Surrogate-model predictions

Compound	Functional	Remark	Work of separation [J/m^2]
orthorhombic In4Se3(010)/tetragonal BaWO4(001)	ML-estimated r²SCAN+rVV10	-	0.2
orthorhombic FeAs2(101)/cubic LaP(100)	ML-estimated r²SCAN+rVV10	-	1.7
cubic SrS(100)/tetragonal CdZnTe2(100) [zincblende (110)]	ML-estimated r²SCAN+rVV10	-	0.5
monoclinic MoTe2(001)/rhombohedral KPrS2(10-14)	ML-estimated r²SCAN+rVV10	this method failed a lab check: work of separation	0.4
trigonal Zr5Te6(11-20)/cubic Ge(111)	ML-estimated r²SCAN+rVV10	this method failed a lab check: work of separation	1.6
cubic TbZn(100)/trigonal Ta2C(01-11)	ML-estimated r²SCAN+rVV10	-	3.2
trigonal Ta2N(11-2-1)/rhombohedral PdCoO2(0001)	ML-estimated r²SCAN+rVV10	-	5.5
tetragonal W2B(211)/orthorhombic AgCuS(010)	ML-estimated r²SCAN+rVV10	this method failed a lab check: work of separation	3
Pmmn RuB2(110) on P-4m2 AlInP2(100) [zincblende (110)]	ML-estimated r²SCAN+rVV10	this method failed a lab check: work of separation	2.2
cubic VIr3(111)/hexagonal GaN(10-10)	ML-estimated r²SCAN+rVV10	this method failed a lab check: work of separation	2.7
Pm-3m RbCaF3(100) on F-43m NbRuSb(100)	ML-estimated r²SCAN+rVV10	-	0.8
hexagonal Tc(10-10)/hexagonal MoSe2(0001)	ML-estimated r²SCAN+rVV10	this method failed a lab check: work of separation	1.4
cubic TiIr3(111)/TaN(11-20) (P-62m)	ML-estimated r²SCAN+rVV10	-	3.1
tetragonal Zr3Te(100)/hexagonal CuAlO2(10-10)	ML-estimated r²SCAN+rVV10	this method failed a lab check: work of separation	1.8
tetragonal In(110)/trigonal HfS2(0001)	ML-estimated r²SCAN+rVV10	this method failed a lab check: work of separation	0.4
TiO2-terminated SrTiO3(001)–Ca(111) interface	ML-estimated r²SCAN+rVV10	this method failed a lab check: a work of adhesion's change between two substrates	2.4